Surrogate-model predictions

ML-estimated HSE06 run on bulk 2H-WSe2, Ge substituting for W paired with a K atom at an interstitial site finished: fixed-charge binding energy for Ge_W(-2) + K_i(+1) → Ge_W–K_i(-1) = 0.91 eV
ML-HSE06 run on zinc-blende SiGe (F-43m), extra Mn atom between lattice sites in the first coordination shell of an extra O atom between lattice sites, an ordered alloy finished: E_B (neutral) = 0.48 eV
ML-predicted HSE06 run on monoclinic HfO2, nearest-neighbor pair of interstitial N and Sn substituting for Hf finished: energy gain upon Sn_Hf(0) + N_i(-3) → Sn_Hf–N_i(-3) = 0.41 eV
estimated HSE06 run on InGaZnO4 (P2/m), F atom occupying an O site paired with Nb replacing a Zn atom, an ordered alloy finished: binding energy associated with F_O(+1) + Nb_Zn(+3) → F_O–Nb_Zn(+4) = -1.02 eV
ML-estimated HSE06 run on zinc-blende ZnSe, single Ag atom replacing Zn with the W-on-Zn substitution as its nearest neighbour (remark: shallow levels aren't counted) finished: location of ε(0/-1) above the valence band edge = 1.92 eV
surrogate HSE06 run on cubic InP (F-43m), S_P substitutional defect directly beside one Cr atom in an interstitial position finished: binding energy (Fermi level at mid-gap) = -0.27 eV
estimated HSE06 run on zinc-blende GaSb, complex of N replacing a Sb atom and substitutional S on the Sb sublattice (remark: shallow levels aren't counted) finished: transition level above valence band (+1/-1) = 0.67 eV
ML-HSE06 run on monoclinic ZrO2 (P21/c), complex of a single Be atom replacing Zr and N at a site normally held by O at nearest-neighbour separation finished: binding energy of the +5 complex = 3.93 eV